ML-r2SCAN+rVV10 with HSE06 band edges predicts that the C40 NbGe2(10-11)/aragonite-type NdBO3(101) contact (remark: this method failed a lab check; 4f levels left out) has an n-type Schottky barrier height of 2.98 eV.

ML-r2SCAN+rVV10 with HSE06 band edges gives the β-Ta2N(10-10)/cubic RbI(100) contact (remark: this method failed a lab check) an n-type Schottky barrier height of 0.93 eV.

ML-r2SCAN+rVV10 with HSE06 band edges gives the tetragonal WSi2(110)/cubic C(111) contact, fit 2 (remark: this method failed a lab check) an n-type Schottky barrier height of 4.31 eV.

ML-r2SCAN+rVV10 with HSE06 band edges gives the fcc Pt(100)/SiAsS(001) (Pnna) contact (remark: this method failed a lab check) an n-type Schottky barrier height of 1.40 eV.